All results below come from a machine-learned surrogate that estimates what the named method would give; none is a calculation or measurement. Some random noise has been added.

As for the Cu_i-Br_O complex in hexagonal lanthanum oxide (P-3m1, #164), the binding energy (positive if they attract) (between neutral defects) with estimated HSE06 hybrid DFT comes out at 0.34 eV.
The binding energy (positive if they attract) (between neutral defects) obtained with estimated HSE06 hybrid DFT for Hf incorporated on the Si sublattice complexed with Sb incorporated on the C sublattice in 3C-SiC (F-43m) is -0.05 eV.
The value we adopt for the estimated HSE06 hybrid DFT binding energy (positive if they attract) (between neutral defects) of Mn$_\text{i}$–P$_\text{Sb}$ in gallium antimonide is 0.3 eV.
Result for a rhenium–aluminum defect pair (Re_Zn–Al_Zn) in zinc-blende ZnS, estimated HSE06 hybrid DFT level, pairing energy for neutral defects (energy released on pairing): about 0.31 eV.
With the estimated HSE06 hybrid DFT functional, the binding energy (neutral pair from neutral constituents, positive = bound) for the Cr-Ta pair (Cr_{i}–Ta_{i}) in rutile TiO2 (No. 136) works out to about -1.01 eV.
For interstitial Ni next to interstitial Zn in cubic Sc2O3 (Ia-3), estimated HSE06 hybrid DFT gives the binding energy (positive if they attract) (between neutral defects) as 0.80 eV.
We report the estimated HSE06 hybrid DFT association energy (neutral defects, positive if bound) for Cr on Si's site next to Se on C's site in 4H-SiC (P63mc) as 2.6 eV.
The value we adopt for the estimated HSE06 hybrid DFT E_bind (neutral defects, > 0 is attractive) of interstitial N neighboring a Si atom occupying a Sc lattice site in cubic Sc2O3 (#206) is 3.9 eV.
Estimated HSE06 hybrid DFT | a complex of an As dopant on a N site and a Br dopant on a N site in hexagonal BN | binding energy of the complex (neutral defects, isolated defects minus complex) | 2.3 eV
The estimated HSE06 hybrid DFT binding energy (positive if they attract) (between neutral defects) for boron in an interstitial position complexed with carbon replacing tellurium in cubic zinc telluride (F-43m) is about 4.8 eV.
According to estimated HSE06 hybrid DFT, the binding energy of the complex for neutral pair from neutral constituents (positive means attraction) for the Si_Ge-Sb_O complex in rutile GeO2 equals -0.51 eV.
In the case of a nitrogen interstitial defect complexed with a scandium interstitial defect ($\mathrm{N_{i}}$–$\mathrm{Sc_{i}}$) in α-OSn (P4/nmm, No. 129), the E$_b$ (neutral pair from neutral constituents, positive means attraction) from estimated HSE06 hybrid DFT is about 1.3 eV.
If estimated HSE06 hybrid DFT is used for a vacancy of Zr next to interstitial Mn in HfZrO4 (Pc, an ordered alloy), the resulting binding energy (positive if they attract) (between neutral defects) is about 9.7 eV.
